# Properties predicted by machine learning for real and hypothetical materials (not simulated directly)

When In3Y9P2 (space group P-3m1) is calculated with ML-r²SCAN, the Debye temperature of the mean phonon frequency is 256 K.

We ran ML-r²SCAN+rVV10 on NpThCaSrBr12 (space group Pmma) and found that its Debye temperature of the mean phonon frequency is 203 K.

When VCeOSe2 (space group C2/m) is calculated with ML-r²SCAN, the Debye temperature of the mean phonon frequency is 369 K.

When U2Pu3O10 (space group C2/m) is calculated with ML-r²SCAN+U, the Debye temperature of the mean phonon frequency is 559 K.

When AlMgCaPN4 (space group P-1) is calculated with ML-r²SCAN, the Debye temperature of the mean phonon frequency is 938 K.

When monoclinic ZnAs2 is calculated with ML-r²SCAN, the Debye temperature of the mean phonon frequency is 326 K.

When LaYN2 (space group R-3m) is calculated with ML-r²SCAN, the Debye temperature of the mean phonon frequency is 461 K.

When Al3Ga4Ge14P7 (space group Pmm2) is calculated with ML-r²SCAN, the Debye temperature of the mean phonon frequency is 441 K.

We ran ML-r²SCAN on Ti2Nd2O7 pyrochlore and found that its Debye temperature of the mean phonon frequency is 634 K.

We ran ML-r²SCAN+rVV10 on Na2CaI4 (space group Cmmm) and found that its Debye temperature of the mean phonon frequency is 186 K.

When Ga2TaO5 (space group P-1) is calculated with ML-r²SCAN+rVV10, the Debye temperature of the mean phonon frequency is 704 K.

When Zn5O4S (space group R3m) is calculated with ML-r²SCAN, the Debye temperature of the mean phonon frequency is 563 K.

We ran ML-r²SCAN+rVV10 on tetragonal AgTmTe2 and found that its Debye temperature of the mean phonon frequency is 177 K.

When Y3ScS6 (space group P21/m) is calculated with ML-r²SCAN, the Debye temperature of the mean phonon frequency is 390 K.

When GaIr6Ru (space group P4/mmm) is calculated with ML-r²SCAN, the Debye temperature of the mean phonon frequency is 286 K.

We ran ML-r²SCAN on Mg3In2Se2 (space group R-3m) and found that its Debye temperature of the mean phonon frequency is 270 K.